Neural-network predictions (not simulated directly).

[ML-r2SCAN+rVV10 with HSE06 band edges] Ag(110) (Fm3̄m)/ZnWO₄(010) (P2/c) interface (remark: this method failed a lab check): φBn = 0.45 eV
[ML-r2SCAN+rVV10 with HSE06 band edges] Pm-3m FeNi3(111) on P213 RuSi(100) (remark: this method failed a lab check): φBn = 0.43 eV
[ML-r2SCAN+rVV10 with HSE06 band edges] Hf(101̄1) (P6₃/mmc)/InGaAs₂(100) (P4̄m2) [zincblende (110)] interface (remark: this method failed a lab check): φBn = -0.08 eV
[ML-r2SCAN+rVV10 with HSE06 band edges] Zr(0001) (P6₃/mmc)/ScAuSn(100) (F4̄3m) interface (remark: this method failed a lab check): φBn = 0.30 eV
[ML-r2SCAN+rVV10 with HSE06 band edges] Pd₃Sn(110) (Pm3̄m)/SrIn₂O₄(001) (Pnma) interface (remark: this method failed a lab check): φBn = 0.75 eV
[ML-r2SCAN+rVV10 with HSE06 band edges] SrHg(100) (Pm3̄m)/GaN(110) (F4̄3m) interface (remark: this method failed a lab check): φBn = 1.05 eV
[ML-r2SCAN+rVV10 with HSE06 band edges] Na(110) (Im3̄m)/BaAgSb(101̄0) (P6₃/mmc) interface (remark: this method failed a lab check): φBn = 0.30 eV
[ML-r2SCAN+rVV10 with HSE06 band edges] MoO₂(101) (P4₂/mnm)/SiO₂(101̄0) (P3₂21) interface (remark: this method failed a lab check): φBn = 3.46 eV
[ML-r2SCAN+rVV10 with HSE06 band edges] I4/mcm W5Si3(110) on Pmna PdP2O6(210) (remark: this method failed a lab check): φBn = 2.57 eV
[ML-r2SCAN+rVV10 with HSE06 band edges] Cu₃Sn(100) (Pmmn)/PrN(100) (Fm3̄m) interface (remark: this method failed a lab check; 4f levels left out): φBn = -0.37 eV
[ML-r2SCAN+rVV10 with HSE06 band edges] Ta₂GaC(0001) (P6₃/mmc)/ZnTiO₃(0001) (R3̄) interface (remark: this method failed a lab check): φBn = 0.56 eV
[ML-r2SCAN+rVV10 with HSE06 band edges] CoPt(001) (P4/mmm)/FeAs₂(101) (Pnnm) interface (remark: this method failed a lab check): φBn = 0.69 eV
[ML-r2SCAN+rVV10 with HSE06 band edges] Im-3m Li(110) on I-42d AgGaS2(110) (remark: this method failed a lab check): φBn = 0.22 eV
[ML-r2SCAN+rVV10 with HSE06 band edges] SmRh(111) (Pm3̄m)/Al₂O₃(0001) (R3̄c) interface (remark: this method failed a lab check; 4f levels left out): φBn = 3.74 eV
[ML-r2SCAN+rVV10 with HSE06 band edges] PtSn(101̄1) (P6₃/mmc)/CaAgP(101̄0) (P6̄2m) interface (remark: this method failed a lab check): φBn = 0.16 eV
[ML-r2SCAN+rVV10 with HSE06 band edges] TaS₂(0001) (P6₃/mmc)/In₂Ge₂O₇(110) (C2/m) interface (remark: this method failed a lab check): φBn = 1.51 eV
[ML-r2SCAN+rVV10 with HSE06 band edges] Fm-3m Ag(110) on P-3m1 Ba3MgNb2O9(11-20), fit 3 (remark: this method failed a lab check): φBn = 0.61 eV
[ML-r2SCAN+rVV10 with HSE06 band edges] Zn(0001) (P6₃/mmc)/ScAl₃C₃(0001) (P6₃/mmc) interface (remark: this method failed a lab check): φBn = 0.62 eV
[ML-r2SCAN+rVV10 with HSE06 band edges] TaP(001) (I4₁md)/LaAlO₃(110) (Pm3̄m) interface (remark: this method failed a lab check): φBn = 0.76 eV
[ML-r2SCAN+rVV10 with HSE06 band edges] MoO₂(100) (P4₂/mnm)/CdSe(101̄0) (P6₃mc) interface (remark: this method failed a lab check): φBn = 0.74 eV
[ML-r2SCAN+rVV10 with HSE06 band edges] P4/mmm CoPt(001) on Pnma BaBr2(001) (remark: this method failed a lab check): φBn = 1.98 eV
[ML-r2SCAN+rVV10 with HSE06 band edges] Mg(101̄0) (P6₃/mmc)/Sb₂S₃(101) (Pnma) interface (remark: this method failed a lab check): φBn = 0.35 eV
[ML-r2SCAN+rVV10 with HSE06 band edges] Pt₆Si₅(001) (P2₁/m)/CdSiAs₂(110) (I4̄2d) interface (remark: this method failed a lab check): φBn = 0.77 eV
[ML-r2SCAN+rVV10 with HSE06 band edges] I41/amd Sn(110) on R-3c LaAlO3(10-14) (remark: this method failed a lab check): φBn = 1.49 eV
[ML-r2SCAN+rVV10 with HSE06 band edges] HoHg(111) (Pm3̄m)/MgO(100) (Fm3̄m) interface (remark: this method failed a lab check; 4f levels left out): φBn = 1.88 eV
[ML-r2SCAN+rVV10 with HSE06 band edges] TiIr₃(100) (Pm3̄m)/YTaO₄(010) (P2/c) interface, fit 3 (remark: this method failed a lab check): φBn = 1.24 eV
[ML-r2SCAN+rVV10 with HSE06 band edges] NiAl(110) (Pm3̄m)/CdAs₂(100) (I4₁22) interface, fit 3 (remark: this method failed a lab check): φBn = 0.14 eV
[ML-r2SCAN+rVV10 with HSE06 band edges] Bi₂Ru₂O₇(111) (Fd3̄m)/SrSi₆N₈(010) (Imm2) interface (remark: this method failed a lab check): φBn = 2.95 eV
[ML-r2SCAN+rVV10 with HSE06 band edges] Pt₃Si(101̄) (C2/m)/Ba₂ZnSb₂(010) (Ibam) interface (remark: this method failed a lab check): φBn = 0.26 eV
[ML-r2SCAN+rVV10 with HSE06 band edges] YPd₃(100) (Pm3̄m)/CaGe₂O₅(010) (P1̄) interface (remark: this method failed a lab check): φBn = 0.54 eV
[ML-r2SCAN+rVV10 with HSE06 band edges] C2/m NbSb2(001) on R-3c LaAlO3(01-12) (remark: this method failed a lab check): φBn = 1.90 eV
[ML-r2SCAN+rVV10 with HSE06 band edges] LaNi₂(110) (Fd3̄m)/NaI(100) (Fm3̄m) interface (remark: this method failed a lab check): φBn = 0.98 eV